# Estimates from a network trained on simulations for real and hypothetical materials (not simulated directly)

Q: What does ML-r2SCAN+U+rVV10 give for a triclinic H<sub>7</sub>C<sub>8</sub>N<sub>2</sub>O<sub>4</sub>(100) slab (space group P1, #1)?
A: The IP is 6.15 eV.

Task: estimate the ML-r2SCAN result for Y5Ge3 on InAlP2(001).
Answer: interfacial energy σ -0.96 J/m^2

Task: estimate the ML-r2SCAN result for a cubic sodium orthoantimonate(100) slab (space group I-43m, #217).
Answer: IP 5.18 eV

Task: estimate the ML-r2SCAN+rVV10 result for La3SnO (space group C2/m).
Answer: predicted E<sub>gap</sub> 0.00 eV

Task: estimate the ML-r2SCAN result for tetragonal In<sub>2</sub>AuZn<sub>3</sub>Sn<sub>4</sub> (space group P-4m2, #115).
Answer: ω<sub>p</sub> 6.20 eV

Task: estimate the ML-r2SCAN+rVV10 with HSE06 band edges result for a film of orthorhombic InVO<sub>4</sub>(011) on monoclinic InGa<sub>3</sub>N<sub>4</sub>(010) [wurtzite (11-20)].
Answer: valence band offset of the film with respect to the substrate -2.04 eV

Q: What does ML-r2SCAN give for the (211) surface of Ca4InSn3 (space group Pmm2)?
A: The E<sub>surf</sub> is 0.67 J/m^2.

Task: estimate the ML-r2SCAN+rVV10 with HSE06 band edges result for Fm-3m SrS(100) on P63/mmc Sc2O2S(0001).
Answer: valence band offset of the film with respect to the substrate 0.24 eV

Task: estimate the ML-r2SCAN result for an orthorhombic Y<sub>2</sub>BIr<sub>3</sub>Rh<sub>3</sub>C(001) slab (space group Pmmn, #59).
Answer: WF 4.19 eV

Q: What does ML-r2SCAN+rVV10 give for amorphous Ge31As18Se27Te24 (remark: a learned potential made the glass)?
A: The mass density is 4.88 g/cm³.

Q: What does ML-r2SCAN give for orthorhombic SrBiO<sub>2</sub>Br (space group Cmcm, #63)?
A: The electron band mass is 0.74 m_0.

Q: What does ML-r2SCAN with HSE06's shift give for amorphous Ti28Mo26Zr23La23 oxide (remark: a learned potential made the glass; this method failed a lab check)?
A: The predicted Tauc band gap is 4.11 eV.